Surrogate-model predictions

baddeleyite-type HfO2, complex of a Cu interstitial defect and a Ni interstitial defect (Cu_i–Ni_i)
functional: ML-HSE06
binding energy E_b (positive if bound) for neutral pair from neutral constituents: 0.56 eV

Ga2O3 in C2/m, #12, Mn diffusing interstitially, β-phase, q = +1
functional: surrogate HSE06
migration barrier: 0.4 eV

GaN, complex of a Cr interstitial defect and a N interstitial (Cr_i–N_i)
functional: ML-predicted HSE06
remark: shallow levels aren't counted
ε(0/+) − E_v: 2.47 eV

LiTaO3 in R3c, #161, Au diffusing interstitially, rhombohedral, q = +1
functional: estimated r2SCAN
migration barrier: 1.21 eV